Neural-network predictions for materials that may not exist (not calculations).

With an ML model of a learned potential, we obtain for La18Al16.4Si4.7O60.9 glass a density of 4.62 g/cm³. With ML-DFT (r2SCAN), we obtain for a neutral missing gold atom in PdAu3Al2 in P6/mmm (gold-rich environment) a formation energy of 0.72 eV. Calculations on MnVCrO6 in P-31c with ML-r²SCAN+U (remark: without LO-TO splitting) yield a highest zone-center phonon frequency of 752 cm⁻¹. With ML-r²SCAN+rVV10, we obtain for a neutral Se vacancy in Sr3Hg2P2Se2 in R-3m (Se-rich) a formation energy of 4.50 eV. With ML-DFT (r2SCAN), we obtain for Sb2Pd2C9N3 in R-3 a predicted band gap of 0.00 eV. With ML-r²SCAN+U, we obtain for the (010) face of SrSeBr in Immm a surface energy of 0.23 J/m². With ML-DFT (r2SCAN), we obtain for GaYTiO5 in Amm2 a formation energy of -3.14 eV per atom. With ML-DFT (r2SCAN), we obtain for SrMg2Mn in Cmcm a plasma frequency of 3.06 eV. Calculations on GaZr on amorphous SiO2 with ML-DFT (r2SCAN) (remark: a learned potential made the glass; this method failed a lab check) yield an effective work function of 4.00 eV. Calculations on Cu2CoSiO4 in Pmn21 with ML-r²SCAN+U yield a mean electron effective mass of 0.65 electron masses. With ML-DFT (r2SCAN), we obtain for ErCu2Ge2 in I4/mmm a plasma frequency of 4.82 eV. With ML-DFT (r2SCAN), we obtain for the (012) face of CrV4 in Fmmm a work function of 3.92 eV.